1. GeSn (Sn content 12.5%)/zinc selenide heterostructure, pseudomorphic on InP0.9375Sb0.0625(110): ML-HSE06+SOC (remark: this method failed a lab check) valence-band offset (first layer minus the second layer) 1.5 eV
2. Sn2Sr3S4Cl2 in I4/mmm: ML-r2SCAN+U and HSE06 ε∞ 6.9